Estimates, from a fitted model

# ML-estimated atomic volume [Å³]; ML-estimated formation energy [eV/atom]; ML-estimated hardness H [GPa]
lithium zinc silicate: 10.3 -2.63 5.8
Ce3Ga4Cu4: 19.4 -0.47 4.74
PrIn2IO4: 17.6 -2.26 3.91
Mg0.9312Ca0.0388Ga1.98O4: 10.2 -2.55 13.1
Hf1.4Sc0.6Ge: 19.8 -0.76 5.9
F2HNO4Se2: 13.7 -0.77 1.33
monoclinic Al1.84Cr0.16P3H12N3O12 (C2/c): 8.8 -1.61 2.61
Li21Hf2Te13: 23 -1.11 1.52
CsMgPO3: 16.4 -2.63 4.96
CoH4Se2Br2: 18.0 -0.38 1.37
Ag2.82Rb0.18SO4F: 14.3 -1.13 1.29
Au3Sb: 18.9 0.00 1.77
Rb2NaCrI6: 40 -1.20 0.82
NaFeAs2PH5O9: 11.1 -1.49 2.38
HfPt2 (Fd-3m): 16.8 -1.04 5.2
ZrC3H8OBr6: 18.0 -0.68 1.15
orthorhombic SrCsO3 (Pnma): 19.1 -1.86 2.43
YCd3P3: 23 -0.63 3.77
NaBeZr3O8: 11.6 -3.43 11.5
Cs5Sb3P2Ru3S21: 27 -0.71 1.66
Rb2Ag4Pt3N12O24: 14.2 -0.35 1.86
Mn2VC2: 9.3 -0.28 15.9
H26Ir4Cl12O15: 12.5 -0.86 1.39
NaScI4: 39 -1.40 0.75